orthorhombic FrLa2AgS4 in Cmcm
functional: ML-r2SCAN+rVV10
average electron effective mass: 0.9 m₀

amorphous Sb57Se23Sn14Te6
functional: ML-r2SCAN+rVV10
remark: a learned potential made the glass
Young's modulus: 30 GPa

U2V2O9(SeO4)2 in P-1
functional: ML-r2SCAN+rVV10
estimated E_g: 2.3 eV

monoclinic Hf12V3SiNi4C16 in Pm, (11-1) face
functional: ML-r²SCAN
surface energy per unit area: 1.9 J/m²